Estimated by a model fitted to DFT

formula; symmetry; case; theory; remark; result
bixbyite In2O3; -; interstitial oxygen beside substitutional yttrium on the indium sublattice; surrogate HSE06; shallow levels aren't counted; transition level below conduction band (+1/0) 1.63 eV
HfZrO4; Pc; substitutional aluminum on the zirconium sublattice next to phosphorus replacing an oxygen atom, an ordered alloy; ML-predicted HSE06; -; charge-neutral pair binding energy 3.07 eV
diamond cubic Si; Fd-3m; Cr_i interstitial next to a K atom at an interstitial site; ML-HSE06; -; binding energy in the neutral charge state 0.31 eV
monoclinic HfO2; -; Al substituting for Hf paired with a Na_Hf substitution; surrogate HSE06; shallow levels aren't counted; transition level above valence band (-2/-4) 2.23 eV
wurtzite AlN; P63mc; Co_i-H_i pair; ML-HSE06; -; charge-neutral pair binding energy 3.27 eV
GaAs; F-43m; Mn(Ga) diffusing via V(Ga) in the +1 charge state, zinc-blende; ML-estimated HSE06; -; migration enthalpy 2.32 eV
ZrO2; P21/c; Mo_Zr-V_Zr pair carrying total charge -2, monoclinic; surrogate r2SCAN; -; diffusion barrier 3.1 eV
α-Al2O3; -; F on O's site next to Re on Al's site; ML-predicted HSE06; -; binding energy of the complex formed via F_O(+1) + Re_Al(0) → F_O–Re_Al(+1) 0.24 eV
germanium; -; nearest-neighbor pair of an extra, interstitial C atom and S replacing a Ge atom; ML-HSE06; -; binding energy when E_F lies at the conduction band's bottom 2.06 eV
SiC; F-43m; diffusing Ru interstitials carrying total charge +3, 3C; ML-HSE06; -; kinetic barrier to long-range diffusion 3.16 eV
α-quartz SiO2; -; complex of arsenic in place of one silicon atom and a chromium interstitial; ML-estimated HSE06; shallow levels aren't counted; transition level above valence band (+1/0) 4.29 eV
Rh; Fm-3m; vacancy-mediated Ge diffusion, fcc, on Rh's site, paired with a vacancy of Rh; surrogate r2SCAN; -; activation energy for migration 1.56 eV
rutile SnO2; -; complex of a single Na atom replacing Sn and the Al_Sn substitutional defect at nearest-neighbour separation; ML-predicted HSE06; -; binding energy (positive if they attract) (Al_Sn(0) + Na_Sn(0) → Al_Sn–Na_Sn(0)) 1.38 eV
wurtzite GaN; P63mc; vanadium in an interstitial position paired with Cr in an interstitial position; ML-estimated DFT-HSE06; -; pair binding energy for neutral pair from neutral constituents (energy released on pairing) 1.36 eV
bixbyite Y2O3; -; B substituting for Y directly beside an extra H atom between lattice sites; surrogate HSE06; shallow levels aren't counted; transition level above valence band (-1/-2) 5.44 eV
B4 ZnO; -; F on the O sublattice and a single Hf atom replacing Zn on neighbouring sites; ML-HSE06; -; equilibrium binding energy at mid-gap -1.19 eV
wurtzite BeO; -; one Cr atom in an interstitial position in the first coordination shell of an extra H atom between lattice sites; ML-predicted HSE06; shallow levels aren't counted; ε(0/-1) − E_V 7.14 eV
BN; F-43m; interstitial F adjacent to a single N vacancy; surrogate HSE06; shallow levels aren't counted; ε(-1/-2) − E_V 5.62 eV
zinc-blende SiGe; -; complex of a V_Ge vacancy and interstitial Li, an ordered alloy; ML-estimated HSE06; shallow levels aren't counted; E_C − ε(-1/-2) 0.36 eV